Estimates from a network trained on simulations for real and hypothetical materials

We ran ML-r²SCAN on Pa3ThC4 [P4/mmm] and found that its sunlight absorbed by an opaque piece is 50.1 %.
When La2MgIn3 [Fmmm] is calculated with ML-r²SCAN, the sunlight absorbed by an opaque piece is 44.9 %.
When Al2Au2Nd [P4/nmm] is calculated with ML-r²SCAN, the sunlight absorbed by an opaque piece is 39.0 %.
When SnCu3Se2S2 [C2] is calculated with ML-r²SCAN, the sunlight absorbed by an opaque piece is 68.3 %.